A fitted model's guesses for materials that may not exist (not calculations):

ML-r2SCAN+rVV10 with HSE06 band edges gives an AlGaAs2 (112) (P-4m2) [zincblende (110)]/CuGaS2 (101) (I-42d) junction a valence band lineup (AlGaAs2 measured from CuGaS2) of 0.4 eV.
ML-PBEsol predicts that the (0001) surface of HfBeSi in P-6m2 has a surface energy per unit area of 2.8 J/m^2.
ML-r²SCAN gives Ga7Li9P2S20 in Amm2 an electron band mass of 1.1 m_e.
ML-HSE06 gives Al4Ga2O10 in Pnnm an ε_∞ of 2.7.
ML-r2SCAN+rVV10 gives C28H28N4O2S2 in P-1 an electron band mass of 6 m_e.
ML-r²SCAN gives a neutral V_O center in IrO8Pb2Zn5 in R3m (under oxygen-rich conditions) a defect formation enthalpy ΔH_f of 2.7 eV.
ML-r2SCAN+rVV10 with HSE06 band edges gives the V (110)–ML phosphorene interface (remark: this method failed a lab check) an n-type SBH of 0.7 eV.
ML-r2SCANh gives CdK2O2SeSnTe in P-1 an ε_∞ of 4.1.
ML-HSE06 on a learned potential's paths predicts that O vacancy diffusion in Ba2O4Ti in Cmce (ion charge: -2, path: the easiest) has an E_mig of 0.5 eV.
ML-r2SCAN+rVV10 with HSE06 band edges gives CoAl (110) in contact with SrHfO3 (001) (orthorhombic perovskite structure) an n-type SBH of 2.0 eV.
ML-RPBE gives the (01-12) surface of CdCN2 in R-3m a RPBE adsorption energy of N of 2.9 eV.
ML-r2SCAN+rVV10 predicts that Au (111) in contact with Ti-ended CaTiO3 (010) (orthorhombic perovskite structure) (remark: this method failed a lab check) has a W_sep of 0.8 J/m^2.
ML-r²SCAN gives O3Sb2 in C2/m a hole eff. mass of 1.7 m_e.
an ML model of a learned potential predicts that amorphous silicon-selenium (13 at.% Si and 87 at.% Se) has a density of 3.7 g/cm^3.
ML-r²SCAN gives the InP (001)/VRh interface an interfacial energy of -0.1 J/m^2.
ML-r2SCAN+rVV10 with HSE06 band edges predicts that Re (0001) in contact with SiC (11−20) (4H structure) has an n-type SBH of 1.5 eV.
ML-r²SCAN gives Al5Ca2F19 in P-1 an E_form of -3.9 eV per atom.
ML-HSE06+D3 predicts that Al2HgP4Sn in I-42m has an E_form of -0.3 eV per atom.
ML-r²SCAN gives the (10-11) surface of Li2BaMg2Si2 in R-3m a workfunction of 2.4 eV.
ML-r2SCAN+rVV10 gives P4/nmm NaMgAs(101) on Pnnm CuSe2(010) (remark: this method failed a lab check) a W_sep of 0.7 J/m^2.
ML-r2SCAN+rVV10 with HSE06 band edges predicts that the Ti (0001) (P6_3/mmc)/Sr2Ta2O7 (010) (Cmcm) interface (remark: this method failed a lab check) has an n-type SBH of 0.0 eV.
an ML model of a dielectric-dependent hybrid + SOC predicts that the SrHfO3/KTaO3 heterojunction, coherently strained to (001)-oriented SrSnO3 (remark: this method failed a lab check) has a valence band lineup (SrHfO3 measured from KTaO3) of -0.4 eV.
ML-r²SCAN gives the HfO2/VFe interface (remark: a learned potential made the glass; this method failed a lab check) a gate electrode EWF of 3.9 eV.
ML-r²SCAN predicts that Ba4InO12Ta2Tl in R-3 has an estimated energy gap of 3.4 eV.
ML-r²SCAN gives TaCrB2 in Amm2 an intraband plasma frequency of 4.3 eV.
ML-RPBE predicts that the (001) surface of Pb3Zr2O7 in I4/mmm has a RPBE adsorption energy of N of 2.5 eV.
ML-r2SCAN+rVV10 gives C2/m As2Te3(100) on Cmcm Zr3AlN(010) (remark: this method failed a lab check) a W_sep of 3.2 J/m^2.
ML-r²SCAN gives CsHf2O12V3 in P2_13 an E_form of -3.0 eV per atom.
ML-r2SCAN+rVV10 with HSE06 band edges predicts that the Pd4S (001) (P-42_1c)/Cu2WS4 (001) (I-42m) interface (remark: this method failed a lab check) has an n-type SBH of 0.8 eV.
ML-r²SCAN gives the Rh–Zn exchange defect in Ba2O6RhZn in P2_1/c (charge: 0) a total energy change on exchanging the positions of two nearby atoms of 1.2 eV.
ML-r2SCAN+rVV10 predicts that the In (001)–ML SnS interface has a rigid work of separation of 0.5 J/m^2.
ML-r²SCAN predicts that Al12Cu2Ge5Sc2 in Fmmm has an estimated energy gap of 0.0 eV.